Approximate values from a learned model for possibly hypothetical materials (not first-principles results)

| Compound | Space group | System | Method | Result |
|---|---|---|---|---|
| rhombohedral Y-Ca-Pt-Al compound YCaPtAl | R3m, #160 | - | ML-r2SCAN+rVV10 | minimum Drude plasma frequency over polarization directions 3.4 eV |
| triclinic KC$_{3}$O$_{5}$N$_{4}$F | P$\bar{1}$, #2 | - | ML-r2SCAN meta-GGA | vibrational free energy at 50 K 114 meV per atom |
| monoclinic silver zinc vanadium oxide AgZnVO$_{4}$ | C2, #5 | - | ML-r2SCAN meta-GGA | binding energy per atom relative to free atoms (SOC included) 4.7 eV/atom |
| orthorhombic indium ruthenium germanide In$_{5}$Ru$_{6}$Ge | P2$_{1}$2$_{1}$2, #18 | - | ML-r2SCAN meta-GGA | density ρ 11 g/cm^3 |
| Sr2Zn3Ga4Ge | P-4m2 | - | ML-r2SCAN meta-GGA | √⟨v_F²⟩ 7.7 ×10⁵ m/s |
| ScMoO4 | C2/m | - | ML-r2SCAN meta-GGA | Fröhlich α (electrons) 3.1 |
| AuVAg4 | P4/mmm | - | ML-r2SCAN meta-GGA | √⟨v_F²⟩ 6.2 ×10⁵ m/s |
| orthorhombic cesium molybdenum selenide Cs$_{2}$MoSe$_{4}$ | Pnma, #62 | - | ML-r2SCAN meta-GGA | Young modulus 19 GPa |
| Sr6La9TaCo2Si23 | P4/mbm | - | ML-r2SCAN meta-GGA | transverse speed of sound 3.1 km/s |
| tetragonal Y-Fe-Mg compound YFe$_{4}$Mg$_{2}$ | I4/mmm, #139 | - | ML-r2SCAN meta-GGA | N(E$_{F}$) with SOC 0.7 per eV per atom |
| IrF$_{3}$(01$\bar{1}$2)/Bi$_{2}$O$_{2}$Se(112) interface | - | - | ML-r2SCAN+rVV10 | shortest interatomic distance across the interface 2.1 Å |
| triclinic hafnium magnesium beryllium sulfide Hf$_{4}$Mg$_{3}$BeS$_{12}$ | P$\bar{1}$, #2 | - | ML-r2SCAN meta-GGA | vibrational free energy at 200 K 25 meV per atom |
| monoclinic CeTa$_{14}$SnOs$_{2}$W | C2/m, #12 | - | ML-r2SCAN meta-GGA | N(E$_{F}$) 0.8 per eV per atom |
| Dy2Mn2TeSO12 | P-31c | at 300 K | ML-r2SCAN+U | coherence contribution to lattice thermal conductivity in percent 4 |
| rhombohedral Ba-Pd-Sn compound BaPd$_{2}$Sn | R$\bar{3}$m, #166 | - | ML-r2SCAN meta-GGA | localised surface plasmon Q factor (−ε$_{1}$/ε$_{2}$) for 633 nm light 0.4 |
| rhombohedral Ba$_{2}$Sr$_{9}$P$_{2}$Se$_{6}$O$_{10}$ | R3m, #160 | (11$\bar{2}$0) slab | ML-r2SCAN+U | energy of filled surface states above the top of the valence band 0.30 eV |